Ca4PdCu (C2/c) by ML-r2SCAN => lowest unscreened intraband plasma energy over electric-field directions 2.80 eV